Estimates, from a fitted model

# ML-estimated band gap [electronvolts]; ML-estimated average atomic volume [Å³ per atom]; ML-estimated Young's modulus E [gigapascals]
Li₀.₅₃Ag₀.₄₇AlSe₂, 3.08 23.4 51
CdTe₀.₈₅S₀.₁₅, 1.44 32.0 39.9
Gd5S7I, 2.60 24.0 82
LiCu0.9Ag0.1PSe4, 1.52 22.8 33.2
BaCu₂Sn₀.₆₇Ge₀.₃₃Se₄ (P3₁), 1.63 25.8 55
Cs₀.₂Rb₀.₈MnF₃, 7.17 15.98 73
GdSb2S2BrCl4, 2.33 26.5 31.1
RbInTe₂, 1.88 36.9 27.3
K₃Ta₂SbSe₁₁ (Cc), 1.55 28.5 24.2
AgAu₂I₇, 0.81 35.5 19.8
RuSi₀.₁₅Ge₀.₈₅, 0.21 13.98 223
CuIn0.75Al0.25Te2, 1.21 28.9 54
Cs₂Cd₀.₁₅Zn₀.₈₅Ge₃S₈, 3.25 27.7 30.4
yttrium oxybromide, 5.78 20.2 66
LiMg0.92Fe0.08VO4, 2.53 10.84 135
KSbH₃NO₃, 3.67 13.18 29.5
Si₃Sb₄O₁₂, 4.69 14.48 91
Ag₀.₅₉₈Cu₀.₀₅₂Bi₀.₄₅I₂, 1.55 37.2 18.5
SbS (Fm3̄m), 0.85 24.9 44.5
KPdFO, 1.72 16.24 55
HoZn3As3, 0.61 21.0 100
BiOCl₀.₀₇Br₀.₉₃, 2.76 20.6 57
Zn₁₀B₃Br₃O₁₃, 4.86 15.41 66
Cs₂.₈₂Rb₀.₁₈Bi₂, 0.32 51.0 14.8